## Ta4SiSb2Pd2O18 [C2/c], for T = 300 K
ML-r²SCAN results
isotopically pure lattice thermal conductivity: 3 W/(m K)

## amorphous (MgO)0.8(SiO2)0.12(TiO2)0.08
ML-r2SCAN with HSE06's shift results
remark: a learned potential made the glass; this method failed a lab check
predicted Tauc gap: 4.5 eV

## Mn4Ir3Ga2 [P-1]
ML-r²SCAN results
bulk modulus: 162 GPa

## Ra3MgTa2O9 [P-3m1]
ML-HSE06 results
predicted band gap: 4.9 eV

## BiOBr monolayer on a Cu3Au(111) electrode
ML-r2SCAN+rVV10 with HSE06 band edges results
remark: this method failed a lab check
electron barrier: -0.3 eV

## SrCdTaBi2 (100) [P21/m]
ML-r2SCAN+rVV10 results
work function: 3.7 eV

## Tl in Ir at 550 K
ML-r²SCAN results
free energy of segregation to grain boundaries: -1.1 eV

## SmIn3Si4Pd8 [Pnma]
ML-r²SCAN results
bulk modulus: 133 GPa

## HfCu7Bi8Au3 (101) [I4/mmm]
ML-r²SCAN results
work function: 4.3 eV

## GaSb/Al0.375Ga0.625As on GaAs0.375P0.625(001)
ML-HSE06 + SOC results
remark: this method failed a lab check
hole barrier from the first layer into the second: 1.4 eV

## Fr4O5Te [I4], for T = 300 K
ML-r²SCAN results
isotopically pure lattice thermal conductivity: 0.6 W/(m K)

## W5Sn [Cmmm]
ML-r²SCAN results
formation energy: 0.2 eV per atom

## Ca2TiO4 [Pnma], V on Ti's site
ML-r2SCAN with HSE06 band edges results
remark: further charges may be stable
transition level above valence band (+1/0): 3.8 eV

## Ag(111) coating on NaCl(001) (rock salt structure)
ML-r2SCAN+rVV10 results
remark: this method failed a lab check
work of separation: 0.4 J/m²

## Ca18Nb6GeSeO34 [Pmn21]
ML-r²SCAN results
remark: without LO-TO splitting
highest zone-center phonon frequency: 833 cm⁻¹

## Hf(0001) coating on TiC(110) (rock salt structure)
ML-r2SCAN+rVV10 results
remark: this method failed a lab check
work of separation: 5.4 J/m²

## LiCo2Rh (10-11) [P-3m1]
ML-r²SCAN results
work function: 3.7 eV

## GaS monolayer on a Pt(110) electrode
ML-r2SCAN+rVV10 with HSE06 band edges results
remark: this method failed a lab check
electron barrier: 1.0 eV

## RbPt2IrSe6 [P21/m]
ML-r2SCAN+rVV10 results
hole mass: 1.2 m_e

## NbN on Si(111), with segregated La
ML-r2SCAN with HSE06 band edges results
remark: this method failed a lab check
electron barrier: 0.4 eV

## ScZr2SnPd2 [P63/mmc], neutral Pd vacancy, Pd-rich
ML-r²SCAN results
formation energy: 2.2 eV

## amorphous H60B22Ba18 oxide
ML-r2SCAN with HSE06's shift results
remark: a learned potential made the glass; this method failed a lab check
predicted Tauc gap: 6.1 eV

## MoAl5 on InP(001)
ML-r²SCAN results
interface energy: 0.9 J/m²

## FeZn3In8Sn4As16 [I-4m2], (114) surface
ML-r2SCAN+rVV10 results
surface energy: 0.8 J/m²